Surrogate-model predictions for known or invented materials (not calculations)

[ML-HSE06 with spin–orbit coupling] AlSb/InP on InP(110) (remark: this method failed a lab check): hole barrier from the first layer into the second = 0.95 eV
[ML-HSE06 with spin–orbit coupling] In0.3125Al0.6875P/AlAs0.5Sb0.5, (001) orientation, at the in-plane lattice constant of Zn0.625Cd0.375Se (remark: this method failed a lab check): hole barrier from the first layer into the second = -0.76 eV